crystal & symmetry & functional & real relative permittivity (n² − k²) at 633 nm \\
\hline
LaCuTeCo & I4/mmm & ML-DFT (r2SCAN) & 6.1 \\
Sc2SrAu2Ga3 & P63/mmc & ML-DFT (r2SCAN) & 0.1 \\
Ce$_{2}$Ga$_{2}$Pd$_{10}$Pt$_{6}$Pb & Cm & ML-DFT (r2SCAN) & -2.6 \\
Ti$_{2}$RhIr & P4/mmm & ML-DFT (r2SCAN) & 8.5 \\
La$_{2}$Mg$_{4}$CoCu & Amm2 & ML-DFT (r2SCAN) & -7.2 \\
Ba$_{3}$Pt$_{2}$Ti$_{2}$ & Immm & ML-DFT (r2SCAN) & -1.3 \\
Ni$_{5}$C$_{16}$ & Pmma & ML-DFT (r2SCAN) & 1.0 \\
Sc$_{14}$InSi & F-43m & ML-DFT (r2SCAN) & -3.9 \\